About these data: all values are estimated by a machine-learned model of the named method and are neither calculated nor measured. Some random noise has been added.

For the Mo(110)-on-NbB(111) (CrB structure) interface carrying C impurities at 6.8e14 cm⁻² (remark: not checked against measurements), we find the ML-estimated r2SCAN impurity-modified work of separation to be about 4.3 J/m2.
Modelling Ag(001) on SnO2(101) (rutile structure) with 13.5 Cl atoms per square nanometre between them (remark: not checked against measurements) with ML-estimated r2SCAN, one finds that the relaxed work of separation is about 0.1 J/m².
Note on Au(001) deposited over O at an areal density of 11.6 nm^-2 on NaCl(001) (rock salt structure) (remark: this method failed a lab check: a work of adhesion's change between two substrates): work of separation (relaxed separated slabs minus the joined interface, per unit area, with the impurity on its preferred side) with ML-estimated r2SCAN+rVV10 is about 0.3 J/m².
For Pd(001) bonded to rock salt-type NbN(001) with H at an areal density of 3.1 nm^-2 in between (remark: this method has passed no lab check, and failed one on pairs that react), the film-substrate work of separation (including relaxation, with the impurity remaining on the surface where it is more stable) expected from ML-estimated r2SCAN+rVV10 is about 2.73 J/m².
In the case of In(101) on tungsten carbide-type TaN(10-10) with 8.9 N atoms per square nanometre where the two meet (remark: not checked against measurements), the relaxed interfacial work of separation from ML-estimated r2SCAN is 0.62 J/m².
Evaluating the work of separation for Cu(111) deposited over Cl at 12.9 atoms per nm² on Ti-ended 211 MAX-type Ti2SC(0001) (remark: not checked against measurements) with ML-estimated r2SCAN gives 0.53 J/m2.
The value we adopt for the ML-estimated r2SCAN relaxed adhesion energy (work per area to split the interface, minimized over which surface keeps the impurity) of fluorite-type ThO2(110) covered first with 0.50 ML of O and then with TiN(001) (remark: not checked against measurements) is about 0.18 J/m2.
The separation energy per unit area (after relaxation, impurity kept on the side that minimizes the energy) obtained with ML-estimated r2SCAN for Pt(001) in contact with tetragonal zirconia-type ZrO2(001) across an interface containing 1.2e15 Mg atoms per square centimetre (remark: not checked against measurements) is 1.39 J/m2.
System: Ni(001) bonded to HfO2(001) (baddeleyite structure) with 1.1e15 atoms/cm² of P in between (remark: this method failed a lab check: a work of adhesion's change between two substrates); functional: ML-estimated r2SCAN+rVV10; relaxed film-substrate work of separation: 1.1 J/m2.
Within ML-estimated r2SCAN, the separation energy per unit area (after relaxation, impurity kept on the side that minimizes the energy) for Nb(110)/LiF(110) (rock salt structure) with Cl at a dose of 1.3e15 cm^-2 between film and substrate (remark: not checked against measurements) comes to about 0.2 J/m².
The value we adopt for the ML-estimated r2SCAN work of separation (relaxed separated slabs minus the joined interface, per unit area, with the impurity on its preferred side) of the CuPd(110)-on-YVO4(100) (zircon structure) interface carrying F impurities at 1.0e15 cm⁻² (remark: not checked against measurements) is 0.4 J/m2.
For rutile-type GeO2(101) coated with Pt(111), with 0.31 ML of O at the boundary (remark: this method failed a lab check: a work of adhesion's change between two substrates), the impurity-modified work of separation expected from ML-estimated r2SCAN+rVV10 is about 0.8 J/m2.
Note that the ML-estimated r2SCAN relaxed separation energy per unit area for an overlayer of Pb(001) on FeSi-type RhSi(110) with N at a dose of 1.2e15 cm^-2 at the buried interface (remark: not checked against measurements) is 0.2 J/m².
